Machine-learning estimates, not calculations

Calculations on NiAl(110)/ThS2(011) with surrogate r2SCAN+rVV10 (remark: this method failed a lab check: work of separation) yield a work of separation (WoS) of 1.3 J/m^2.

Calculations on the Ta2C(01−12)/Au(111) interface with surrogate r2SCAN+rVV10 (remark: this method has passed no lab check, and failed one on pairs that react) yield an interfacial cleavage energy of 3.4 J/m^2.

Calculations on Pt(100)/Mg2Sn(110) with surrogate r2SCAN+rVV10 (remark: this method failed a lab check: work of separation) yield a work of separation (WoS) of 3.7 J/m^2.

With surrogate r2SCAN+rVV10, we obtain for RuB2(110)/YB2(10-11) a work of separation (WoS) of 3.4 J/m^2.

With surrogate r2SCAN+rVV10, we obtain for TiSi2(010) [Cmcm]/Cu3TaS4(100) (remark: this method failed a lab check: work of separation) a work of separation (WoS) of 1.5 J/m^2.

Calculations on Ti3SiC2(0001)/ZnO(0001)B with surrogate r2SCAN+rVV10 (remark: this method failed a lab check: work of separation) yield a work of separation (WoS) of 4.4 J/m^2.

With surrogate r2SCAN+rVV10, we obtain for Li(100)/InNbO4(010) (remark: this method failed a lab check: work of separation) a work of separation (WoS) of 2.4 J/m^2.

Calculations on CoS2(100)/VRh3(100) with surrogate r2SCAN+rVV10 yield a work of separation (WoS) of 3 J/m^2.

With surrogate r2SCAN+rVV10, we obtain for TiO(001)/BaMg2Sb2(0001) (remark: this method failed a lab check: work of separation) a work of separation (WoS) of 1.2 J/m^2.

With surrogate r2SCAN+rVV10, we obtain for MnGa(001)/Pr2O2Te(101) (remark: this method failed a lab check: work of separation) a work of separation (WoS) of 1.2 J/m^2.

Calculations on LaGa2(0001)/Ti2InN(0001) with surrogate r2SCAN+rVV10 yield a work of separation (WoS) of 3.9 J/m^2.

Calculations on PrCd(100)/ε-GaSe(0001) with surrogate r2SCAN+rVV10 (remark: this method failed a lab check: work of separation) yield a work of separation (WoS) of 1.5 J/m^2.

With surrogate r2SCAN+rVV10, we obtain for rhombohedral Al2O3(01-12)/Ag2BaGeS4(110) a work of separation (WoS) of 0.7 J/m^2.

Calculations on P4/mbm Mo3B2(100) on F-43m LuNiSb(110) with surrogate r2SCAN+rVV10 (remark: this method failed a lab check: work of separation) yield a work of separation (WoS) of 3.4 J/m^2.

With surrogate r2SCAN+rVV10, we obtain for the SrO-terminated SrTiO3(001)/Ta(110) interface (remark: this method failed a lab check: a work of adhesion's change between two substrates) an interfacial cleavage energy of 1.6 J/m^2.

Calculations on P-6m2 MoP(10-11) on P63/mmc CuScO2(10-10) with surrogate r2SCAN+rVV10 (remark: this method failed a lab check: work of separation) yield a work of separation (WoS) of 1.2 J/m^2.

Calculations on tetragonal MoO2(100)/SrSn(010) with surrogate r2SCAN+rVV10 yield a work of separation (WoS) of 1.5 J/m^2.

Calculations on V2GaC(0001)/ZrMo2(111) with surrogate r2SCAN+rVV10 yield a work of separation (WoS) of 5.3 J/m^2.

With surrogate r2SCAN+rVV10, we obtain for monoclinic Ga2O3(100)/TlBr(110) a work of separation (WoS) of 0.6 J/m^2.

With surrogate r2SCAN+rVV10, we obtain for the Na2O(110)/Mg(0001) interface (remark: this method failed a lab check: a work of adhesion's change between two substrates) an interfacial cleavage energy of 1 J/m^2.

With surrogate r2SCAN+rVV10, we obtain for Nb3Ge(110)/tetragonal MoO2(001) a work of separation (WoS) of 3.6 J/m^2.

With surrogate r2SCAN+rVV10, we obtain for P42/mnm SnO2(100) on Pnma YAlO3(100) a work of separation (WoS) of 1.4 J/m^2.

With surrogate r2SCAN+rVV10, we obtain for RbCl(110)/NaInS2(10-14) a work of separation (WoS) of 0.3 J/m^2.

Calculations on Ti3SiC2(0001)/RbTbS2(0001) with surrogate r2SCAN+rVV10 (remark: this method failed a lab check: work of separation) yield a work of separation (WoS) of 0.5 J/m^2.

Calculations on Cs2S(101)/Li2O(111) with surrogate r2SCAN+rVV10 yield a work of separation (WoS) of 0.2 J/m^2.

Calculations on InBi(102)/LaRu2(111) with surrogate r2SCAN+rVV10 yield a work of separation (WoS) of 2.2 J/m^2.

Calculations on NiAl(110)/Mo(110) with surrogate r2SCAN+rVV10 yield a work of separation (WoS) of 4.3 J/m^2.

With surrogate r2SCAN+rVV10, we obtain for CrO2(110)/SiSe2(010) (remark: this method failed a lab check: work of separation) a work of separation (WoS) of 0.5 J/m^2.

Calculations on the MoB(110)/Os(0001) interface with surrogate r2SCAN+rVV10 (remark: this method has passed no lab check, and failed one on pairs that react) yield an interfacial cleavage energy of 4.7 J/m^2.

With surrogate r2SCAN+rVV10, we obtain for the ε-TaN-type TaN(11−20)/Ga(010) interface (remark: this method has passed no lab check, and failed one on pairs that react) an interfacial cleavage energy of 1.4 J/m^2.

With surrogate r2SCAN+rVV10, we obtain for YB6(111)/Ba3As2O8(0001) (remark: this method failed a lab check: work of separation) a work of separation (WoS) of 0.8 J/m^2.

With surrogate r2SCAN+rVV10, we obtain for Ir4Si5(001)/Cu3AsS4(010) (remark: this method failed a lab check: work of separation) a work of separation (WoS) of 2.1 J/m^2.